Neural-network predictions for materials that may not exist

With ML-r²SCAN+D4, we obtain for Y₂SiTe₄ (R3̄m) an estimated band gap of 1.11 eV.

Calculations on HfGe₂N₄ (P2₁) with ML-r²SCAN+rVV10 yield an estimated band gap of 2.87 eV.